Crystal, Functional, Remark, Mass density ρ_m [g/cm3]
amorphous 73.9Al2O3–20.9SiO2–5.2MgO (mol%), ML-r²SCAN+rVV10, a learned potential made the glass, 3.07
amorphous Ta57Si33Fe10 oxide, ML-r²SCAN+rVV10, a learned potential made the glass, 5.63
amorphous Na47Ag18Ba35 alloy, ML-r²SCAN+rVV10, a learned potential made the glass, 3.84
amorphous Fe73B15Zr12 alloy, ML-r²SCAN, a learned potential made the glass, 7.28
a-Ge56Se44, ML-r²SCAN+rVV10, a learned potential made the glass, 4.84
a-Al0.54B0.46O0.249N0.834, ML-r²SCAN+rVV10, a learned potential made the glass, 2.78
amorphous 86.9Ta2O5–13.1MgO (mol%), ML-r²SCAN+rVV10, a learned potential made the glass, 7.39
amorphous 55.4La2O3–23.2Al2O3–21.4ZrO2 (mol%), ML-r²SCAN+rVV10, a learned potential made the glass, 5.55
amorphous Si82Ca13Al5 oxide, ML-r²SCAN+rVV10, a learned potential made the glass, 2.38
amorphous 64.1Ta2O5–29.1WO3–6.8Al2O3 (mol%), ML-r²SCAN+rVV10, a learned potential made the glass, 6.76
amorphous 80SiO2–8.1B2O3–11.9MgO (mol%), ML-r²SCAN+rVV10, a learned potential made the glass, 2.24
a-Si11Te49Se40, ML-r²SCAN+rVV10, a learned potential made the glass, 4.78